Surrogate-model predictions

monoclinic HfO2 [P21/c], N_O-Na_Hf complex by estimated HSE06 → association energy for N_O(-1) + Na_Hf(-3) → N_O–Na_Hf(-4) -1.07 eV
wurtzite GaN [P63mc], Na interstitial beside a Mn_Ga substitution by ML-predicted HSE06 → binding energy (positive if they attract) (Mn_Ga(-1) + Na_i(+1) → Mn_Ga–Na_i(0)) 0.67 eV
wurtzite AlN, gallium substituting for aluminum next to tellurium substituting for nitrogen by ML-estimated HSE06 → binding energy of the neutral pair 0.43 eV
rutile SnO2, substitutional In on the Sn sublattice beside Fe in place of one Sn atom by ML-predicted HSE06 → neutral-state association energy 1.08 eV
α-Al2O3, F_i interstitial beside zinc on the aluminum site by ML-HSE06 → stabilization energy of the pair in Zn_Al(+1) + F_i(+1) → Zn_Al–F_i(+2) 0.09 eV
monoclinic ZrO2, complex of an iodine atom occupying an oxygen site and nitrogen in place of one oxygen atom by estimated HSE06 → energy gain upon I_O(+1) + N_O(+2) → I_O–N_O(+3) 0.49 eV
alpha-quartz silicon(IV) oxide, pair made of the vanadium interstitial and a boron dopant on a silicon site by surrogate hybrid DFT (HSE06) → binding energy (positive means attraction) for E$_F$ at midgap 2.76 eV
zinc-blende ZnSe [F-43m], single Y atom replacing Zn as a nearest neighbour of As at a site normally held by Se by ML-HSE06 → binding energy of the neutral pair 2.54 eV
wurtzite ZnO, Re atom occupying a Zn site beside Cl in place of one O atom by estimated HSE06 → fixed-charge binding energy for Cl_O(+1) + Re_Zn(+2) → Cl_O–Re_Zn(+3) -1.39 eV
4H-SiC, O substituting for C directly beside Mg occupying one C site by ML-HSE06 → binding energy (positive if they attract) (Mg_C(-2) + O_C(+2) → Mg_C–O_C(0)) 2.72 eV
zinc-blende GaAs, Br replacing an As atom next to substitutional Te on the As sublattice by ML-HSE06 → binding energy when E_F lies at the valence band's top -0.53 eV
HfZrO4 [Pc], nearest-neighbor pair of fluorine at an oxygen site and silver at a hafnium site, an ordered alloy by estimated HSE06 → neutral-state association energy 5.18 eV
h-BN [P63/mmc], nearest-neighbor pair of Cl replacing a N atom and Al in place of one B atom by estimated HSE06 → neutral binding energy 2.27 eV
rutile GeO2, Mg on Ge's site next to interstitial Be by ML-HSE06 → binding energy (positive if they attract) (Fermi level at mid-gap) 2.34 eV
monoclinic Ga2O3, Mg substituting for Ga next to a Se_O substitution by ML-predicted HSE06 → complex binding energy with E_F at the host's own trapped hole's level 3.25 eV